Sr-terminated SrSnO3(010) (orthorhombic perovskite structure)–Pd(001) interface by ML-r2SCAN+rVV10 with HSE06 band edges → electron barrier 1.0 eV
Mg3N4W [Pmn21, no. 31], cobalt substitutional on magnesium by ML-r2SCAN with HSE06 band edges (remark: further charges may be stable) → transition level above valence band (0/-1) 3.9 eV
Zr3In on InGaAs2(110) by ML-r2SCAN meta-GGA → interface energy -0.4 J/m²
59Ta2O5·41Sc2O3 glass by ML-r2SCAN meta-GGA (remark: a learned potential made the glass) → static dielectric constant 20